Machine-learning estimates, not calculations

Formula, Space group, System, Functional, Remark, Result
zincite (ZnO), -, defect pair of O-site Se and Li in an interstitial position, ML-estimated HSE06, -, "pairing energy (EF at the VBM, isolated defects minus complex) -0.23 eV"
ZnS, F-43m, "As_i diffusion, zinc-blende, neutral", ML-r2SCAN, -, migration barrier 0.66 eV
α-quartz GeO2, -, defect pair of Ge-site Ba and Ge-site Hf, ML-predicted HSE06, -, "pairing energy (neutral defects, isolated defects minus complex) 0.94 eV"
β-Si3N4, P6_3/m, defect pair of Si-site Sr and a N-site vacancy, surrogate HSE06, shallow levels aren't counted, trap level Et − Ev (2+/+) 0.54 eV
monoclinic ZrO2, -, defect pair of Zr-site Fe and Zr-site Nb, estimated HSE06, -, "pairing energy ((Fe_Zr-Nb_Zr)⁺ from Fe_Zr⁰ + Nb_Zr⁺, isolated defects minus complex) 0.11 eV"
zinc blende AlAs, F-43m, defect pair of Al-site Fe and Al-site Ta, ML-estimated HSE06, shallow levels aren't counted, trap level Et − Ev (+/0) 1.14 eV
bixbyite In2O3, Ia-3, S on O's site next to Zn on In's site, ML-predicted HSE06, -, "pairing energy (neutral defects, isolated defects minus complex) 1.49 eV"
h-BN, -, defect pair of a B antisite on the N site and Mn in an interstitial position, ML-estimated HSE06, shallow levels aren't counted, trap level Et − Ev (0/-) 4.41 eV
diamond cubic Si, Fd-3m, defect pair of a substitutional Na dopant and vanadium in an interstitial position, surrogate HSE06, -, "pairing energy ((Na_Si-vanadium_i)⁺ from Na_Si⁰ + vanadium_i⁺, isolated defects minus complex) 1.65 eV"
2H-AlN, -, defect pair of Al-site Na and Al-site Nb, estimated HSE06, -, "pairing energy ((Na_Al-Nb_Al)⁻ from Na_Al²⁻ + Nb_Al⁺, isolated defects minus complex) 1.31 eV"
ordered Hf0.5Zr0.5O2, Pc, "defect pair of Zr-site La and Hf-site Sc, long-range-ordered alloy", ML-HSE06, -, "pairing energy ((La_Zr-Sc_Hf)²⁺ from La_Zr⁺ + Sc_Hf⁺, isolated defects minus complex) 1.06 eV"
low quartz (SiO2), -, defect pair of Si-site Ca and Si-site Ge, ML-estimated HSE06, -, "pairing energy (EF at the CBM, isolated defects minus complex) -0.54 eV"
BeO, P63mc, "P migration by the interstitial mechanism, wurtzite, charge -1", ML-r2SCAN, -, migration barrier 1.62 eV
diamond-cubic Ge, -, defect pair of a substitutional Se dopant and a substitutional Se dopant, ML-HSE06, -, "pairing energy ((Se_Ge-Se_Ge)⁺ from Se_Ge²⁺ + Se_Ge²⁺ + 3 e⁻, isolated defects minus complex) 0.64 eV"
α-Al2O3, R-3c, defect pair of Al-site Ba and Mn in an interstitial position, ML-predicted HSE06, -, "pairing energy ((Ba_Al-Mn_i)⁻ from Ba_Al⁻ + Mn_i⁰, isolated defects minus complex) 0.3 eV"
beta-Ga2O3, -, defect pair of Ga-site Ag and Ga-site Ca, surrogate HSE06, shallow levels aren't counted, trap level Et − Ev (2-/3-) 2.45 eV
baddeleyite-type HfO2, -, defect pair of Hf-site Lu and Hf-site Na, ML-estimated HSE06, shallow levels aren't counted, trap level Et − Ev (+/0) 0.5 eV
wurtzite GaN, -, defect pair of Ga-site Sb and a Ga-site vacancy, ML-predicted HSE06, -, "pairing energy (EF at midgap, isolated defects minus complex) 2.02 eV"
3C-SiC, -, defect pair of Si-site O and F in an interstitial position, surrogate HSE06, shallow levels aren't counted, trap level Et − Ev (0/-) 2.1 eV
A-type La2O3, -, defect pair of La-site Lu and La-site Nb, ML-HSE06, -, "pairing energy ((Lu_La-Nb_La)⁺ from Lu_La⁰ + Nb_La⁺, isolated defects minus complex) 0.17 eV"
C, Fd-3m, B on C's site next to Mn on C's site, estimated HSE06, shallow levels aren't counted, trap level Et − Ev (+/0) 1.94 eV
Si2N2O, Cmc21, Sb on Si's site next to a vacancy of O, ML-HSE06, shallow levels aren't counted, trap level Et − Ev (2-/3-) 6.07 eV
hafnon (HfSiO4), -, defect pair of Si-site Fe and H in an interstitial position, surrogate HSE06, -, "pairing energy ((Fe_Si-H_i)⁻ from Fe_Si²⁻ + H_i⁺, isolated defects minus complex) 1.93 eV"
2H-WSe2, -, defect pair of Se-site I and a Se-site vacancy, estimated HSE06, -, "pairing energy ((I_Se-V_Se)⁻ from I_Se⁺ + V_Se⁻ + e⁻, isolated defects minus complex) 0.6 eV"